Task: estimate the ML-r2SCAN meta-GGA result for La28TaCo8Pd2 (space group I41/amd).
Answer: ΔH_f -0.05 eV/atom

Task: estimate the ML-r2SCAN+rVV10 result for the (331) surface plane of Sr2RuAu (space group Fm-3m).
Answer: work function 2.64 eV

Q: What does ML-G0W0 with spin-orbit coupling give for actinium(III) sulfide (space group R-3m)?
A: The predicted band gap is 3.89 eV.

Q: What does ML-HSE06 hybrid DFT give for Ba3Mg3U2TaV3O21 (space group P1)?
A: The predicted band gap is 3.00 eV.

Q: What does ML-r2SCAN meta-GGA give for ErRhC2 (space group P-6m2)?
A: The ρ(300 K) is 38.2 μΩ·cm.

Q: What does ML-r2SCAN+rVV10 give for the (100) surface plane of Cd3Te2RuXeF9 (space group C2) (from the bulk band edges)?
A: The E_vac − E_VBM is 5.50 eV.

Task: estimate the ML-r2SCAN+rVV10 result for C15H20N4 (space group C2/m).
Answer: m_h 7.1 m_e

Q: What does ML-r2SCAN meta-GGA give for Ir3Rh3O11 (space group Pn-3)?
A: The predicted band gap is 0.00 eV.

Task: estimate the ML-r2SCAN+rVV10 result for monolayer BiOBr on Tl(0001).
Answer: unrelaxed work of adhesion 0.34 J m-2

Task: estimate the ML-r2SCAN+rVV10 with HSE06 band edges result for CaF2(111) covered by Ga(010).
Answer: Schottky barrier height for electrons 3.90 eV

Q: What does ML-DD-RSH-CAM give for the point defect N_O in 1:2 ordered perovskite barium magnesium tantalate (remark: further charges may be stable)?
A: The E(+1/0) - E_VBM is 2.23 eV.

Task: estimate the ML model of a dielectric-dependent hybrid with spin–orbit coupling result for the interface of NaNbO3 with LaGaO3, strained to LSAT (001) (remark: this method failed a lab check).
Answer: valence band offset (NaNbO3 relative to LaGaO3) -0.03 eV

Task: estimate the ML-r2SCAN meta-GGA result for a dilute Y solute in Hf (space group P63/mmc).
Answer: solution energy E_sol (elemental solute reference) 0.64 eV

Task: estimate the ML-r2SCAN meta-GGA result for In3GaSe4 (space group P3m1) (remark: without LO-TO splitting).
Answer: maximum zone-center phonon frequency (no LO-TO splitting) 269 cm⁻¹

Q: What does ML-HSE06 hybrid DFT give for CaGe2(BO3)2 (space group R-3) (remark: without LO-TO splitting)?
A: The maximum zone-center phonon frequency (no LO-TO splitting) is 1316 cm⁻¹.

Task: estimate the ML-r2SCAN with HSE06 band edges result for the point defect H_i in zinc(II) sulfide (space group P42/m) (remark: further charges may be stable).
Answer: E(+1/0) - E_VBM 2.24 eV

Task: estimate the ML-HSE06 hybrid DFT result for the (01-11) surface plane of Cs4LaNd3S8 (space group P-3) (from the bulk band edges) (remark: 4f levels left out).
Answer: E_vac − E_VBM 4.99 eV

Task: estimate the ML-r2SCAN+rVV10 result for P63/mmc La(0001) on P4/nmm WO3(001) (remark: this method failed a lab check).
Answer: work of separation W_sep 3.76 J m-2

Task: estimate the ML model of the study of adsorption in HSE06 (starting from r2SCAN+rVV10's structures) result for the (110) surface plane of SrNi6As2 (space group P4/mmm).
Answer: HSE06 adsorption energy of H -0.69 eV

Q: What does ML-r2SCAN meta-GGA give for the (110) surface plane of Na3Sc2AsAu2S12 (space group Ibam) (from the bulk band edges)?
A: The E_vac − E_VBM is 5.64 eV.

Task: estimate the ML-r2SCAN meta-GGA result for Ca6PdO8 (space group Fm-3m).
Answer: high-frequency dielectric constant ε_∞ (r2SCAN) 3.87

Q: What does ML-r2SCAN+rVV10 with HSE06 band edges give for Al2O3(0001) (R-3c)/YOF(0001) (R-3m)?
A: The valence band offset (Al2O3 relative to YOF) is 0.42 eV.

Task: estimate the ML-HSE06 hybrid DFT result for the (111) surface plane of SrZr4N6 (space group Cmcm) (from the bulk band edges).
Answer: E_vac − E_VBM 4.28 eV

Q: What does ML-r2SCAN meta-GGA give for amorphous Ti22.4Sr8.3Si5.4O63.9 (remark: a learned potential made the glass)?
A: The predicted E_g (with band tails) is 3.17 eV.

Q: What does ML-r2SCAN+rVV10 give for C-terminated W2C(110) covered by Pb(001) (remark: this method failed a lab check)?
A: The work of separation W_sep is 1.31 J m-2.

Task: estimate the ML-HSE06 with spin–orbit coupling result for the interface of Si0.6875Ge0.21875Sn0.09375 with SiGe (12.5% Ge), strained to Ge (001) (remark: this method failed a lab check).
Answer: valence band offset (Si0.6875Ge0.21875Sn0.09375 relative to Si0.875Ge0.125) 0.11 eV

Q: What does ML-r2SCAN+rVV10 give for Na2Al3VPt4 (space group P4212)?
A: The shear elastic modulus is 39.3 GPa.

Q: What does ML-r2SCAN meta-GGA give for the (12-31) surface plane of Ta2W (space group P-3m1)?
A: The work function is 4.28 eV.

Task: estimate the ML-HSE06 hybrid DFT result for Y2ScZrN4 (space group P2/m).
Answer: predicted band gap 0.00 eV

Task: estimate the ML-HSE06, on the structure from r2SCAN+rVV10 result for RbErZnCl6 (space group P3).
Answer: ion-clamped dielectric constant from the HSE06 hybrid functional 2.70

Task: estimate the ML-r2SCAN meta-GGA result for Au3In2Ge2 (space group C2/m).
Answer: ΔH_f -0.06 eV/atom

Q: What does ML-r2SCAN meta-GGA give for CP6O14 (space group P21/c)?
A: The ΔH_f is -2.02 eV/atom.